Machine-learning estimates (not simulated directly)

formula & functional & remark & ideal work of separation (W$_{sep}$) [J/m2] \\
\hline
HfO$_{2}$(110) [Fm$\bar{3}$m]/Sr$_{2}$GeSe$_{4}$(100) [Ama2] interface & ML-r2SCAN+rVV10 & this method failed a lab check & 0.85 \\
BaO(100) [Fm$\bar{3}$m]/Ba$_{2}$OTe(001) [P4/nmm] interface & ML-r2SCAN+rVV10 & this method failed a lab check & 0.40 \\
Pm-3m MgAg(110) on R-3m AgInO2(01-12) & ML-r2SCAN+rVV10 & this method failed a lab check & 1.76 \\
MgCl$_{2}$(0001) [P$\bar{3}$m1]/W(110) [Im$\bar{3}$m] interface & ML-r2SCAN+rVV10 & this method failed a lab check & 0.29 \\
AlInN$_{2}$(110) [Pmc2$_{1}$] [wurtzite (10-10)]/Au(100) [Fm$\bar{3}$m] interface, coincidence cell 3 & ML-r2SCAN+rVV10 & this method failed a lab check & 1.87 \\
Ni$_{3}$Se$_{2}$(10$\bar{1}$1) [R32]/AgAlTe$_{2}$(101) [I$\bar{4}$2d] interface & ML-r2SCAN+rVV10 & this method failed a lab check & 0.58 \\
YMg(110) [Pm$\bar{3}$m]/Y(0001) [P6$_{3}$/mmc] interface & ML-r2SCAN+rVV10 & this method failed a lab check & 2.12 \\
Ti$_{3}$O(10$\bar{1}$0) [P$\bar{3}$1c]/C(111) [Fd$\bar{3}$m] interface & ML-r2SCAN+rVV10 & this method failed a lab check & 5.91 \\
I41/a SrZnF4(112) on I23 Bi12GeO20(110) & ML-r2SCAN+rVV10 & this method failed a lab check & 0.82 \\
Si(100) [Fd$\bar{3}$m]/HfW$_{2}$(110) [Fd$\bar{3}$m] interface & ML-r2SCAN+rVV10 & this method failed a lab check & 4.42 \\
KTbS$_{2}$(10$\bar{1}$1) [R$\bar{3}$m]/Cu(111) [Fm$\bar{3}$m] interface & ML-r2SCAN+rVV10 & this method failed a lab check & 1.02 \\
I4/mcm Hf2Ge(101) on I-42d CuGaSe2(110) & ML-r2SCAN+rVV10 & this method failed a lab check & 1.98 \\
Ni$_{3}$Si(100) [Pm$\bar{3}$m]/BaO(100) [Fm$\bar{3}$m] interface & ML-r2SCAN+rVV10 & this method failed a lab check & 1.35 \\
YPd$_{3}$(111) [Pm$\bar{3}$m]/BaSnO$_{3}$(110) [Pm$\bar{3}$m] interface, coincidence cell 2 & ML-r2SCAN+rVV10 & this method failed a lab check & 2.21 \\
SrS(100) [Fm$\bar{3}$m]/ZrO$_{2}$(001) [P4$_{2}$/nmc] interface & ML-r2SCAN+rVV10 & this method failed a lab check & 0.64 \\
P4/nmm LaOF(100) on P21/m PbTi3O7(100) & ML-r2SCAN+rVV10 & this method failed a lab check & 1.25 \\